Estimates from a network trained on simulations for known or invented materials

Formula; Symmetry; Case; Functional; Remark; Result
Co2LaY; P-6m2; -; ML-r2SCAN; -; plasma frequency ωp 1.8 eV
BaCa3O7Pb2; I4/mmm; -; ML-r2SCAN+rVV10; -; predicted band-gap energy 0.0 eV
CuInSe4Sn; I-4; Nb_{i} defect; an ML model of the study of a defect (r2SCAN, against HSE06's band edges); further charges may be stable; mid-gap defect formation energy in the most favourable chemical-potential limit 3.0 eV
amorphous Mg-Hf-Y-O (cation ratio Mg:Hf:Y = 44:36:20); -; -; ML-r2SCAN with HSE06's shift; "a learned potential made the glass; this method failed a lab check"; predicted optical band gap Eg from the Tauc plot 5.5 eV
HfRh3/Si(111) stack, with Sn segregation; -; -; ML-r2SCAN; -; interface energy per unit area -0.7 J m-2
Ba4O17Pd3Sr7; P4/mmm; -; ML-r2SCAN; -; K0 100 GPa
As4GaIn3; P-43m; one gallium and one indium atom with their lattice sites swapped, charge: 0; ML-r2SCAN+rVV10; -; energy cost of swapping two nearby atoms -0.1 eV
Ni5Ga3/Si(110) stack, with Ga segregation; -; -; ML-r2SCAN; -; interface energy per unit area 0.3 J m-2
Hg2In5Na8Te16V; I-4m2; -; ML-HSE06; -; predicted band-gap energy 1.0 eV
CCuSe2; Cmc2_1; (010) surface plane; ML-r2SCAN+rVV10; -; E_vac − EF 5.1 eV
Hf3NbCo8; R3m; -; ML-r2SCAN; -; plasma frequency ωp 2.7 eV
RhSc; Pm-3m; (221) surface plane; ML-r2SCAN+rVV10; -; surface energy σ 2.3 J m-2
Bi3H6C6O; Pnc2; -; ML-r2SCAN+rVV10; -; conduction-band effective mass 0.6 m₀
Li3Si2SnSb3Te12; R3; -; ML-r2SCAN; -; κL (avg., isotopically pure, 300 K, r2SCAN-BTE) 0.6 W m-1 K-1
GaPaBr4Cl3F; P1; -; ML-r2SCAN; -; predicted band-gap energy 2.2 eV
1L-WSSe (S side down) supported on NiTe2; -; -; ML-r2SCAN+rVV10 with HSE06 band edges; this method failed a lab check; n-SBH 0.6 eV
amorphous gallium-germanium-tellurium (13 at.% Ga, 35 at.% Ge and 52 at.% Te); -; -; ML-r2SCAN+D3; a learned potential made the glass; formation energy per atom (ΔEf) 0.0 eV per atom
CuGdO6ScTi; P2_1; -; ML-HSE06; -; total (electronic + ionic) dielectric constant 33
amorphous silicon-sulfur (33 at.% Si and 67 at.% S); -; -; ML-r2SCAN+D3; a learned potential made the glass; formation energy per atom (ΔEf) -0.6 eV per atom
hexagonal GaS(0001) with an orthorhombic V3B4(001) overlayer; -; -; ML-r2SCAN+rVV10 with HSE06 band edges; this method failed a lab check; n-SBH 0.9 eV
Mg7Pt5Ti35Y; Amm2; -; ML-r2SCAN; -; plasma frequency ωp 1.4 eV
Au7Zn5; C2/m; -; ML-r2SCAN; -; plasma frequency ωp 7.1 eV
TiO2(100) [P4_2/mnm]/monoclinic Ga2Se3(010); -; -; ML-r2SCAN+rVV10 with HSE06 band edges; -; valence band offset (TiO2 relative to Ga2Se3) -2.5 eV
CeN5PPu2; I4/mcm; -; ML-r2SCAN; -; plasma frequency ωp 0.5 eV
1L-Bi2Te3 supported on Cr(110); -; -; ML-r2SCAN+rVV10; -; unrelaxed interfacial cleavage energy 3.4 J m-2
PuBr3-type DyCl3(021)/trigonal Pr2O3(01-11), lattice match 2; -; -; ML-r2SCAN+rVV10 with HSE06 band edges; 4f levels left out; valence band offset (DyCl3 relative to Pr2O3) -1.0 eV
amorphous B0.7Ge0.3O1.65 on GaN; -; -; ML-r2SCAN with hybrid band edges; "a learned potential made the glass; this method failed a lab check"; conduction-band offset ΔEc (barrier for electrons) 3.1 eV
Al3C3Y; P6_3/mmc; -; ML-r2SCAN+rVV10; -; K0 171 GPa
AlAsO8Sr4; P2_1/c; V_{O} defect; ML-r2SCAN with HSE06 band edges; further charges may be stable; transition level ε(+/0) measured from the VBM 2.4 eV
Ag3Ga3Se7Sn2Te3; P2_1/c; V_{Se}⁰ defect, at the Se-rich extreme; ML-r2SCAN+rVV10; -; energy of formation 1.4 eV
PuS3Y2; P-3m1; -; ML-r2SCAN; -; G 48 GPa
K8Na3LiGa4As8; P-1; (100) surface; ML-r2SCAN+rVV10; -; surface energy σ 0.4 J m-2